Rough figures, taken from calculations and perturbed at random.

The approximate HSE06 result for the binding energy Eb (neutral defects, energy released on pairing) of the Y-Hf pair (Y_La–Hf_La) in hexagonal La2O3 (remark: a level of Hf_La(0) may be missing) is 0.36 eV.
Here the binding energy Eb (neutral defects, energy released on pairing) for Al on Si's site next to vanadium (V, which isn't a vacancy) on Si's site in 4H-SiC (P63mc) is given by approximate HSE06 as 1.85 eV.
Going by approximate HSE06, the binding energy Eb (neutral defects, energy released on pairing) for the F-C pair (F_i–C_O) in monoclinic ZrO2 (remark: C_O–F_i(0) can rearrange into a lower defect; the host may rearrange around C_O–F_i(0); C_O–F_i can rearrange into a lower defect; the host may rearrange around F_i(0); F_i can rearrange into a lower defect) should be 3.18 eV.
In approximate HSE06, the binding energy Eb (neutral defects, energy released on pairing) associated with the F-Ge pair (F_i–Ge_Ga) in wurtzite GaN (remark: F_i can rearrange into a lower defect) is 2.7 eV.
For the F-As pair (F_i–As_Ge) in Ge-I, the binding energy Eb (neutral defects, energy released on pairing) expected from approximate HSE06 is 1.11 eV.
The approximate HSE06 value of the binding energy Eb (neutral defects, energy released on pairing) for Al on Si's site next to C on O's site in α-quartz SiO2 (P3221) (remark: Al_Si–C_O(0) has rearranged away from the named sites) is about 2.20 eV.
Here the binding energy Eb (neutral defects, energy released on pairing) for the Y-Al pair (Y_Hf–Al_Hf) in monoclinic HfO2 (#14) (remark: the host may rearrange around Al_Hf–Y_Hf(0)) is given by approximate HSE06 as 1.65 eV.
In the case of the vacancy-Ga pair (V_O–Ga_Sn) in tetragonal SnO, the binding energy Eb (neutral defects, energy released on pairing) from approximate HSE06 is 0.31 eV.
Property: binding energy Eb (neutral defects, energy released on pairing); system: N on C's site next to S on C's site in C (Fd-3m); approximate HSE06 value: 2.45 eV.
Question: For the vacancy-N pair (V_Zn–N_O) in zincite (ZnO) (remark: N_O–v_Zn can rearrange into a lower defect), what is the binding energy Eb (neutral defects, energy released on pairing) in approximate HSE06? Answer: about 2.73 eV.
We consider the Cl-B pair (Cl_C–B_C) in 4H-SiC (#186), for which the approximate HSE06 binding energy Eb (neutral defects, energy released on pairing) is 2.58 eV.
Estimated binding energy Eb (neutral defects, energy released on pairing) for the P-Ge pair (P_N–Ge_Ga) in wurtzite GaN (#186) (approximate HSE06): about 0.32 eV.
The approximate HSE06 data give the binding energy Eb (neutral defects, energy released on pairing) for the C-C pair (C_N–C_N) in wurtzite AlN as 0.9 eV.
